Rough figures, taken from calculations and perturbed at random

According to approximate HSE06, Sn at a site normally held by Hf and substitutional S on the O site on neighbouring sites in baddeleyite-type HfO2 (remark: a level of S_O–Sn_Hf may be missing) has a complex binding energy for total charge +2 of 0.01 eV.
According to approximate HSE06, Ge on C's site next to interstitial C in diamond (remark: Ge_C–C_i(-2) may not be converged) has a binding energy for Ge_C(0) + C_i(-2) → Ge_C–C_i(-2) of 2.94 eV.
At the approximate HSE06 level, a nearest-neighbor pair of N in place of one O atom and Mg at an Al site in α-Al2O3 in R-3c shows a E_B (neutral) of 1.14 eV.
According to approximate HSE06, the C_Ge-O_i complex in diamond-cubic Ge in Fd-3m has a binding energy with pair and constituents neutral of 0.9 eV.
At the approximate HSE06 level, the O monovacancy and the V_O defect side by side in Hf0.5Zr0.5O2 in hafnia's polar orthorhombic form, with Hf and Zr in alternate (001) planes shows a binding energy (positive if they attract) (Fermi level at the host's own trapped hole's level) of 0.27 eV.
At the approximate HSE06 level, Li replacing a Ga atom next to Si in place of one Ga atom in wurtzite GaN shows a binding energy of the complex formed via Li_Ga(0) + Si_Ga(+1) → Li_Ga–Si_Ga(+1) of 0.1 eV.
At the approximate HSE06 level, Sn on In's site next to a vacancy of Ga in In0.5Ga0.5As, with In and Ga in alternate (001) planes (the real alloy is mostly random) (remark: Sn_In–v_Ga can rearrange into a lower defect; v_Ga can rearrange into a lower defect) shows a binding energy with pair and constituents neutral of 0.36 eV.
According to approximate HSE06, an Al vacancy beside Sc replacing an Al atom in wurtzite AlN in P63mc (remark: Sc_Al–v_Al can rearrange into a lower defect; v_Al can rearrange into a lower defect) has a E_B (neutral) of 0.04 eV.
According to approximate HSE06, Mg on Zr's site next to Y on Zr's site in monoclinic ZrO2 (remark: the host may rearrange around Mg_Zr–Y_Zr(+1); the host may rearrange around Mg_Zr(+1)) has a binding energy (positive if they attract) (Mg_Zr(+1) + Y_Zr(0) → Mg_Zr–Y_Zr(+1)) of 1.07 eV.
At the approximate HSE06 level, the first-neighbour pair formed by Zn on the Si sublattice and the Cu_i defect in silicon shows a binding energy (positive if they attract) (between neutral defects) of 1.88 eV.
At the approximate HSE06 level, the Sn-on-In substitution directly beside Zr at a site normally held by In in bixbyite In2O3 shows a neutral-state association energy of -0.26 eV.
At the approximate HSE06 level, the nearest-neighbour pair of Al occupying one Zn site and substitutional F on the O site in crystalline InGaZnO4, with Ga and Zn ordered in rows shows a binding energy (positive if they attract) (Fermi level at the valence band's top) of -0.51 eV.